Estimates, from a fitted model

For each compound: ML-estimated refractive index; ML-estimated thermal conductivity k [W/(m K)]
InZnBaF7 (space group P2_1/c, #14) = 1.52 1.48
Ru5Cd6O16 = 2.79 4.18
NbH6NO4 = 1.76 1.25
PtBr2 = 2.57 3.78
Cu2HgBr4 = 2.18 0.76
Al5S12Y3 (space group Ia-3d) = 2.37 3.42
Fe0.7Cd0.006Mg0.194Mn0.1O2H2 = 1.73 2.94
K2BeH14C4N6O8 = 1.52 1.14